| Formula | Space group | System | Functional | Remark | Result |
|---|---|---|---|---|---|
| rhombohedral LaFeH$_{6}$ | #166 | - | ML-r2SCAN | - | hole mass 6.9 mₑ |
| C2/m MnPS3(001) on Pm-3m TbZn(100) | - | - | ML-r2SCAN+rVV10 | this method failed a lab check | ideal work of separation 2.69 J m⁻² |
| hexagonal ZnS (10$\bar{1}$0)/YNi$_{2}$ (100) stack, fit 4 | - | - | ML-r2SCAN+rVV10 | this method failed a lab check | ideal work of separation 2.27 J m⁻² |
| Nb4As2W3O24 | C2/m | F on O's site | ML-HSE06 | further charges may be stable | (+/0) donor level above the valence band 3.29 eV |
| Ta3Co5AgTe2Se8 | Cm | - | ML-HSE06 | - | predicted band gap 0.50 eV |
| CsAsO2 | C2 | - | ML-HSE06 | - | high-frequency dielectric constant ε$_{∞}$ 2.80 |
| cubic magnesium peroxide | #205 | Cr$_{O}$ defect | ML-r2SCAN with HSE06 band edges | further charges may be stable | acceptor ionization energy (0/−) 4.30 eV |
| tetragonal Sr$_{2}$Ce$_{4}$HfN$_{8}$ | #139 | - | ML-r2SCANh | - | ε$_{s}$ 61.3 |